{"compound": "Al3Ru3Sc2", "space_group": "No. 47", "method": "ML-DFT (r2SCAN)", "plasma frequency [eV]": 3.75}
{"compound": "AgTaBr6", "space_group": "P42/mcm", "system": "(102) surface, from the bulk band edges", "method": "ML-hybrid DFT (HSE06)", "ionization potential [eV]": 7.12}
{"compound": "Sn(100) on Mo-ended MoC(0001) (tungsten carbide structure)", "method": "ML-r2SCAN+rVV10", "remark": "this method failed a lab check", "interfacial work of separation [J m⁻²]": 3.09}
{"compound": "Al2O3 with a largely disordered Tl3Hf metal gate", "method": "ML-DFT (r2SCAN)", "remark": "a learned potential made the glass; this method failed a lab check", "eWF [eV]": 3.71}